Values estimated by a neural network for real and hypothetical materials (not simulated directly):

Crystal	Symmetry	Method	Electronic permittivity
RaMoO4	P21/c	ML-HSE	3.2
Li3CoFeS4	Cm	ML-HSE	4.9